- amorphous Mo43B34Mg16Al7 oxide: ML-r²SCAN+rVV10 (remark: a learned potential made the glass) volumetric mass density 3.81 g/cm^3